All results below come from a machine-learned surrogate that estimates what the named method would give; none is a calculation or measurement. Some random noise has been added.

For the segregation energy per dopant atom for Ni at an interstitial site at the Si(110) face beneath a layer of YPt2 (remark: an idealized interface), the surrogate r2SCAN value is -0.8 eV.
The surrogate r2SCAN+rVV10 functional places the work of separation for Pt(111) on PbF2(111) (fluorite structure) with Mg impurities at 5.0e14 cm⁻² between them (remark: this method failed a lab check: a work of adhesion's change between two substrates) at about 2.5 J/m2.
Result for interstitial Na placed at the amorphous Ta0.7La0.3O2.2-on-Si(001) interface (remark: an idealized interface; a learned potential made the glass), surrogate r2SCAN level, dopant segregation energy: about -3.1 eV.
The surrogate r2SCAN functional places the bulk-to-interface transfer energy (dopant energy at the best interface site minus that in the semiconductor) for an interface between Zr (hcp) and Si(111) containing interstitial N (remark: an idealized interface) at -3.0 eV.
System: a pair of adjacent defects in rutile TiO2 comprising the Ti monovacancy and substitutional Cl on the O site (remark: all defects neutral); functional: surrogate HSE06; pair binding energy: about 4.6 eV.
Here the pair binding strength (energy by which the neutral pair lies below its separate neutral constituents) for substitutional Mo on the Ge site with substitutional Te on the O site as its nearest neighbour in quartz-type GeO2 is given by surrogate HSE06 as 0.6 eV.
The surrogate r2SCAN+rVV10 number for the work of separation (relaxed separated slabs minus the joined interface, per unit area, with the impurity on its preferred side) of Sr(111) on Ta2C(01-11) (anti-CdI2 structure) with an amount of Ti equivalent to 0.56 ML between them (remark: this method has passed no lab check, and failed one on pairs that react) is 1.7 J/m².
Property: segregation energy (negative when the best interface site is more stable than a site inside the semiconductor); system: As occupying one Si site at the boundary between SiGe(001) and a film of Ga (remark: an idealized interface); surrogate r2SCAN value: -1.30 eV.
Surrogate r2SCAN+rVV10 predicts the interfacial work of separation (both surfaces relaxed, impurity retained by the one that binds it more strongly) for the Ir(111)/ZrO2(111) (baddeleyite structure) interface with 0.69 ML of C (remark: this method failed a lab check: a work of adhesion's change between two substrates) to be 1.2 J/m².
Within surrogate r2SCAN, the segregation energy (negative when the best interface site is more stable than a site inside the semiconductor) for Al on the Ge sublattice at the Ge(110) face beneath a layer of Ru (hcp) (remark: an idealized interface) comes to -1.1 eV.
Note on Ca at a site normally held by Hf immediately neighbouring an extra Ti atom between lattice sites in Hf0.5Zr0.5O2 in hafnia's polar orthorhombic form, with Hf and Zr in alternate (001) planes: neutral complex binding energy with surrogate HSE06 is 6.38 eV.
The short answer is that the surrogate HSE06 pairing energy (isolated neutral defects minus neutral pair, positive if bound) for the 1NN complex of an extra Zn atom between lattice sites with O at a site normally held by C in 3C-SiC is 1.3 eV.
According to surrogate r2SCAN, the relaxed work of separation for Rh(111) on LiGaO2(010) (β-NaFeO2 structure) with Mg at a coverage of 1/2 ML where the two meet (remark: not checked against measurements) equals about 2.1 J/m².
Going by surrogate HSE06, the neutral binding energy (referenced to the two isolated neutral defects, positive if pairing is favoured) for Cr at an interstitial site adjacent to C at a site normally held by N in cubic BN should be about 5.32 eV.
With surrogate HSE06, the neutral complex binding energy for a defect pair in In0.5Ga0.5As, with In and Ga in alternate (001) planes (the real alloy is mostly random) with an interstitial Ta atom next to H occupying one As site is about 1.66 eV.
The value we adopt for the surrogate HSE06 association energy (energy released on pairing, with all species neutral) of Pd occupying one Mo site as a nearest neighbour of N substituting for S in bulk 2H-MoS2 is 0.06 eV.
At the surrogate r2SCAN level, the dopant segregation energy for one Ga atom in place of a host Si atom at the buried interface of Mo3Ga (relaxed from COD 4003990)-covered Si(110) (remark: an idealized interface) is -0.5 eV.
The surrogate r2SCAN functional places the relaxed interfacial work of separation for the Cr(110)/Ta-ended TaN(0001) (tungsten carbide structure) interface with 1.0e15 atoms/cm² of Si (remark: not checked against measurements) at 4.3 J/m².
